## melt-quenched amorphous Ge–Ti–O (24 at.% Ge, 9.3 at.% Ti and 66.7 at.% O)
ML-r2SCAN+rVV10 results
remark: a learned potential made the glass
formation energy E_f: -2.1 eV/atom

## melt-quenched amorphous Ge72Sb15Hf13
ML-r2SCAN+rVV10 results
remark: a learned potential made the glass
formation energy E_f: 0.0 eV/atom

## a-NbFeB (atomic ratio Nb:Fe:B = 60:34:6)
ML-r2SCAN meta-GGA results
remark: a learned potential made the glass
formation energy E_f: 0.1 eV/atom

## melt-quenched amorphous Ta–Si–Ti–O (24.6 at.% Ta, 2.6 at.% Si, 2 at.% Ti and 70.8 at.% O)
ML-r2SCAN+rVV10 results
remark: a learned potential made the glass
formation energy E_f: -3.0 eV/atom

## melt-quenched amorphous Hf–Sr–O–N (28.5 at.% Hf, 11.1 at.% Sr, 44.7 at.% O and 15.7 at.% N)
ML-r2SCAN+rVV10 results
remark: a learned potential made the glass
formation energy E_f: -3.1 eV/atom

## amorphous Al57Ta28Si15 oxide
ML-r2SCAN+rVV10 results
remark: a learned potential made the glass
formation energy E_f: -3.1 eV/atom

## amorphous Si87Zr13 oxynitride with 5% N
ML-r2SCAN+rVV10 results
remark: a learned potential made the glass
formation energy E_f: -2.9 eV/atom

## a-CoCuFeP (atomic ratio Co:Cu:Fe:P = 68:13:7:12)
ML-r2SCAN meta-GGA results
remark: a learned potential made the glass
formation energy E_f: 0.0 eV/atom

## melt-quenched amorphous Hf–Zr–Ti–O (18.7 at.% Hf, 10.3 at.% Zr, 4.3 at.% Ti and 66.7 at.% O)
ML-r2SCAN+rVV10 results
remark: a learned potential made the glass
formation energy E_f: -3.7 eV/atom

## melt-quenched amorphous NbCH (atomic ratio Nb:C:H = 73:22:5, ρ = 2.200 g/cm³)
ML-r2SCAN+rVV10 results
remark: a learned potential made the glass
formation energy E_f: 0.0 eV/atom

## melt-quenched amorphous Na–Sn–Ga–O (29.6 at.% Na, 12.3 at.% Sn, 7.4 at.% Ga and 50.6 at.% O)
ML-r2SCAN+rVV10 results
remark: a learned potential made the glass
formation energy E_f: -1.9 eV/atom

## melt-quenched amorphous In–Al–Sn–Zn–O (22.7 at.% In, 7.1 at.% Al, 6.7 at.% Sn, 2.7 at.% Zn and 60.8 at.% O)
ML-r2SCAN+rVV10 results
remark: a learned potential made the glass
formation energy E_f: -2.0 eV/atom

## melt-quenched amorphous TaSbBP (atomic ratio Ta:Sb:B:P = 18:25:39:18)
ML-r2SCAN+rVV10 results
remark: a learned potential made the glass
formation energy E_f: -0.1 eV/atom

## melt-quenched amorphous B:H (91 at.% B and 9 at.% H, ρ = 2.412 g/cm³)
ML-r2SCAN+rVV10 results
remark: a learned potential made the glass
formation energy E_f: 0.2 eV/atom

## a-FeCoBP (atomic ratio Fe:Co:B:P = 72:8:9:11)
ML-r2SCAN meta-GGA results
remark: a learned potential made the glass
formation energy E_f: 0.0 eV/atom

## melt-quenched amorphous SiCOH (atomic ratio Si:C:O:H = 13:74:3:10, ρ = 3.112 g/cm³)
ML-r2SCAN+rVV10 results
remark: a learned potential made the glass
formation energy E_f: 0.4 eV/atom

## melt-quenched amorphous GaAlSe (atomic ratio Ga:Al:Se = 44:27:29)
ML-r2SCAN+rVV10 results
remark: a learned potential made the glass
formation energy E_f: -0.4 eV/atom

## melt-quenched amorphous Si–Hf–O–N (29.1 at.% Si, 8.7 at.% Hf, 35.5 at.% O and 26.7 at.% N)
ML-r2SCAN+rVV10 results
remark: a learned potential made the glass
formation energy E_f: -2.2 eV/atom

## melt-quenched amorphous Si–Ba–Ca–O–N (24.3 at.% Si, 13.4 at.% Ba, 5.6 at.% Ca, 34.5 at.% O and 22.1 at.% N)
ML-r2SCAN+rVV10 results
remark: a learned potential made the glass
formation energy E_f: -2.4 eV/atom

## amorphous Fe49Si33Ta18
ML-r2SCAN meta-GGA results
remark: a learned potential made the glass
formation energy E_f: -0.1 eV/atom

## melt-quenched amorphous Si–Y–Al–O–N (30.6 at.% Si, 6.7 at.% Y, 2 at.% Al, 34 at.% O and 26.7 at.% N)
ML-r2SCAN+rVV10 results
remark: a learned potential made the glass
formation energy E_f: -2.2 eV/atom

## melt-quenched amorphous Hf–Ge–O (28.7 at.% Hf, 4.7 at.% Ge and 66.7 at.% O)
ML-r2SCAN+rVV10 results
remark: a learned potential made the glass
formation energy E_f: -3.5 eV/atom

## melt-quenched amorphous SiCO (atomic ratio Si:C:O = 44:18:38, ρ = 2.361 g/cm³)
ML-r2SCAN+rVV10 results
remark: a learned potential made the glass
formation energy E_f: -1.3 eV/atom

## melt-quenched amorphous Hf–Ti–Sr–O (21.7 at.% Hf, 7.1 at.% Ti, 6.8 at.% Sr and 64.4 at.% O)
ML-r2SCAN+rVV10 results
remark: a learned potential made the glass
formation energy E_f: -3.6 eV/atom

## melt-quenched amorphous Sn–Si–Zn–O (21.9 at.% Sn, 9.6 at.% Si, 2.7 at.% Zn and 65.8 at.% O)
ML-r2SCAN+rVV10 results
remark: a learned potential made the glass
formation energy E_f: -2.0 eV/atom

## a-AuAl (atomic ratio Au:Al = 55:45, ρ = 2.895 g/cm³)
ML-r2SCAN+rVV10 results
remark: a learned potential made the glass
formation energy E_f: -0.3 eV/atom

## melt-quenched amorphous B–Hf–Al–O (24.9 at.% B, 8.4 at.% Hf, 5 at.% Al and 61.7 at.% O)
ML-r2SCAN+rVV10 results
remark: a learned potential made the glass
formation energy E_f: -2.9 eV/atom

## a-CoZrTaCr (atomic ratio Co:Zr:Ta:Cr = 62:23:8:7)
ML-r2SCAN meta-GGA results
remark: a learned potential made the glass
formation energy E_f: 0.0 eV/atom

## melt-quenched amorphous GaSiSbTe (atomic ratio Ga:Si:Sb:Te = 13:11:51:25)
ML-r2SCAN+rVV10 results
remark: a learned potential made the glass
formation energy E_f: 0.0 eV/atom

## melt-quenched amorphous Ge–Al–Zr–O (21.4 at.% Ge, 6.9 at.% Al, 6.2 at.% Zr and 65.5 at.% O)
ML-r2SCAN+rVV10 results
remark: a learned potential made the glass
formation energy E_f: -2.3 eV/atom

## amorphous Sb22Ge27Te39Se12
ML-r2SCAN+rVV10 results
remark: a learned potential made the glass
formation energy E_f: 0.0 eV/atom

## melt-quenched amorphous Al–In–Zn–Sn–O (16.4 at.% Al, 10.2 at.% In, 9.4 at.% Zn, 4.9 at.% Sn and 59.1 at.% O)
ML-r2SCAN+rVV10 results
remark: a learned potential made the glass
formation energy E_f: -2.3 eV/atom